Surrogate-model predictions

{"compound": "P63/mcm Zr5Si3 (0001)/I4/mmm MoSi2 (110) junction", "method": "ML-r2SCAN+rVV10", "work of separation (WoS) [J/m^2]": 3.62}
{"compound": "Al (111) bonded to IrO2 (101)", "method": "ML-r2SCAN+rVV10", "remark": "this method has passed no lab check, and failed one on pairs that react", "interfacial cleavage energy [J/m^2]": 4.22}
{"compound": "Im-3m Nb (110)/Pm-3m BaZrO3 (110) junction", "method": "ML-r2SCAN+rVV10", "remark": "this method failed a lab check: work of separation", "work of separation (WoS) [J/m^2]": 1.87}
{"compound": "Fm-3m PaN (100)/P4/nmm SnO (001) junction", "method": "ML-r2SCAN+rVV10", "remark": "this method failed a lab check: work of separation", "work of separation (WoS) [J/m^2]": 1.02}
{"compound": "Pm-3m TmIn3 (110)/Fm-3m LaSb (100) junction", "method": "ML-r2SCAN+rVV10", "work of separation (WoS) [J/m^2]": 1.22}
{"compound": "Pm-3n Nb3Ge (100)/Pa-3 MgTe2 (100) junction", "method": "ML-r2SCAN+rVV10", "remark": "this method failed a lab check: work of separation", "work of separation (WoS) [J/m^2]": 2.52}
{"compound": "P-1 HfZrO4 (101) [baddeleyite (-101)]/Pnnm CaCl2 (100) junction", "method": "ML-r2SCAN+rVV10", "work of separation (WoS) [J/m^2]": 0.67}
{"compound": "Cmcm Hf3AlN (021)/Cmcm Pd3S (001) junction", "method": "ML-r2SCAN+rVV10", "work of separation (WoS) [J/m^2]": 3.91}
{"compound": "P-6m2 WC (10-11)/R-3m As (0001) junction", "method": "ML-r2SCAN+rVV10", "work of separation (WoS) [J/m^2]": 2.14}
{"compound": "Fm-3m ErSb (100)/P63/mcm Zr5Al3C (10-10) junction", "method": "ML-r2SCAN+rVV10", "work of separation (WoS) [J/m^2]": 1.79}
{"compound": "P63/mmc La (0001)/P63/mmc Ru (10-11) junction", "method": "ML-r2SCAN+rVV10", "work of separation (WoS) [J/m^2]": 3.91}
{"compound": "Pnma Nb2C (100)/Pnma Mg2SiO4 (100) junction", "method": "ML-r2SCAN+rVV10", "remark": "this method failed a lab check: work of separation", "work of separation (WoS) [J/m^2]": 2.48}
{"compound": "Cmcm Pd3S (001)/Pm-3m CoGa (110) junction", "method": "ML-r2SCAN+rVV10", "work of separation (WoS) [J/m^2]": 2.36}
{"compound": "I41/amd HfSiO4(100) on Pnma SrCO3(001)", "method": "ML-r2SCAN+rVV10", "work of separation (WoS) [J/m^2]": 0.56}
{"compound": "Fm-3m PaN (111)/P63/mmc Ti2GaN (0001) junction", "method": "ML-r2SCAN+rVV10", "work of separation (WoS) [J/m^2]": 3.66}
{"compound": "Fm-3m Au(111) on I4/mmm Sr2ZnN2(110)", "method": "ML-r2SCAN+rVV10", "remark": "this method failed a lab check: work of separation", "work of separation (WoS) [J/m^2]": 1.35}